Calculated results with some random noise added

diamond-cubic Ge, N on Ge's site; approximate HSE06; (+1/0) level measured from the valence band maximum: 0 eV
corundum (Al2O3), calcium substituting for aluminum next to a fluorine atom occupying an oxygen site; approximate HSE06; ε(0/-2) referenced to the valence band edge: 7.52 eV
Hf0.5Zr0.5O2 in hafnia's polar orthorhombic form, with Hf and Zr in alternate (001) planes, Al on Hf's site next to Al on Hf's site; approximate HSE06 (remark: the host may rearrange around Al_Hf–Al_Hf(0)); transition level above valence band (0/-2): 1.48 eV
beta-Si3N4, Ti-on-Si substitution as a nearest neighbour of the P-on-Si substitution; approximate HSE06 (remark: some electrons of P_Si–Ti_Si(-3) may be the host's own); -2/-3 charge-state transition energy above the VBM: 5.73 eV